# Machine-learning estimates for known or invented materials

When monoclinic TaFeO5 [C2/c] is calculated with ML-r2SCAN+U, the energy width of the spin-wave spectrum is 42 meV.